Calculated results with some random noise added

1. cubic indium phosphide (space group F-43m), substitutional O on the P site next to H at an interstitial site (O$_\text{P}$–H$_\text{i}$): approximate DFT-HSE06 (remark: O_P–H_i(0) has rearranged away from the named sites) E$_{bind}$ (positive if bound) for O$_\text{P}^{0}$ + H$_\text{i}^{+}$ + e⁻ -> (O$_\text{P}$-H$_\text{i}$)$^{0}$ 1.89 eV
2. 4H-silicon carbide (space group P6$_3$mc), substitutional Ga on the Si site next to F at an interstitial site (Ga$_\text{Si}$–F$_\text{i}$): approximate DFT-HSE06 E$_{bind}$ (positive if bound) for Ga$_\text{Si}^{-}$ + F$_\text{i}^{-}$ -> (Ga$_\text{Si}$-F$_\text{i}$)$^{2-}$ 0.1 eV
3. wurtzite zinc oxide, Zr hopping between interstitial positions, charge state +4: approximate DFT-r2SCAN (remark: In r2SCAN another form that isn't compact lies up to 0.4 eV below the one that the barrier counts from) migration energy for two-dimensional diffusion in the (0 0 1) plane 1.31 eV
4. monoclinic zirconia (space group P2$_1$/c), substitutional C on the O site next to substitutional Ga on the Zr site (CO–GaZr): approximate DFT-HSE06 E(+/3-) - E$_{VBM}$ 3.26 eV
5. fluorite-type nickel disilicide, vacancy-mediated Zr diffusion on the Ni sublattice: approximate DFT-r2SCAN (remark: In r2SCAN the search met a form with two or more host atoms on other elements' sites, 2.4 eV under the path's top; The r2SCAN search in 96 sites also met a path whose top is at only about 3.2 eV) migration energy barrier E$_{mig}$ (for transport at least along [0 1 1]) 3.17 eV
6. bixbyite yttrium oxide, vacancy-mediated In diffusion on the Y sublattice, charge state -3: approximate DFT-r2SCAN E$_m$ (3D) 1.81 eV
7. zinc-blende GaAs (space group F-43m), Mg on Ga's site next to a vacancy of Ga: approximate DFT-HSE06 (remark: Mg_Ga–v_Ga can rearrange into a lower defect; v_Ga can rearrange into a lower defect) E$_{bind}$ (positive if bound) for Mg$_\text{Ga}^{-}$ + Va$_\text{Ga}^{3-}$ -> (Mg$_\text{Ga}$-Va$_\text{Ga}$)$^{4-}$ -0.59 eV
8. wurtzite gallium nitride, substitutional P on the N site next to a vacant Ga site (PN–VGa): approximate DFT-HSE06 (remark: P_N–v_Ga(0) can rearrange into a lower defect; P_N–v_Ga can rearrange into a lower defect) E(0/-) - E$_{VBM}$ 1.1 eV
9. β-gallium oxide (space group C2/m), substitutional Mg on the Ga site next to substitutional N on the O site (MgGa–NO): approximate DFT-HSE06 E(-/2-) - E$_{VBM}$ 3.56 eV
10. wurtzite aluminum nitride (space group P6$_3$mc), substitutional Li on the Al site next to substitutional Zn on the Al site (LiAl–ZnAl): approximate DFT-HSE06 E$_{bind}$ (positive if bound) for Li$_\text{Al}^{+}$ + Zn$_\text{Al}^{0}$ -> (Li$_\text{Al}$-Zn$_\text{Al}$)$^{+}$ 0.28 eV
11. low quartz (silica), substitutional Sn on the Si site next to F at an interstitial site (Sn$_\text{Si}$–F$_\text{i}$): approximate DFT-HSE06 (remark: Sn_Si–F_i can rearrange into a lower defect; F_i can rearrange into a lower defect) E$_{bind}$ (positive if bound) for Sn$_\text{Si}^{0}$ + F$_\text{i}^{-}$ -> (Sn$_\text{Si}$-F$_\text{i}$)$^{-}$ 0.9 eV
12. zincblende boron nitride, vacancy-mediated Al diffusion on the B sublattice, charge state -3: approximate DFT-r2SCAN E$_m$ (3D) 3.25 eV